1. RhNiIn2La4 in Cm, #8: ML-r2SCAN+rVV10 reflectance (650 nm) 52.9 %
2. Be8Ca3Ba21 in Cmcm, #63: ML-r2SCAN+rVV10 reflectance (650 nm) 58.3 %
3. AuMn in P4/mmm, #123: ML-r2SCAN reflectance (650 nm) 53.0 %
4. ZnCuLa2 in P4/mmm, #123: ML-r2SCAN reflectance (650 nm) 56.5 %
5. Sn5Zn3 in Cmmm, #65: ML-r2SCAN reflectance (650 nm) 86.3 %
6. Ni14MnGe in P4/mmm, #123: ML-r2SCAN reflectance (650 nm) 66.8 %
7. MoNiS3 in P21/m: ML-r2SCAN+rVV10 reflectance (650 nm) 40.6 %
8. InNi5Zr6 in P2/m, #10: ML-r2SCAN reflectance (650 nm) 49.1 %